Surrogate-model predictions for real and hypothetical materials (not calculations).

compound; symmetry; method; formation energy per atom [eV/atom]
Al4Mo2Ir3Pt8O; Pm; ML-DFT-r2SCAN; -0.77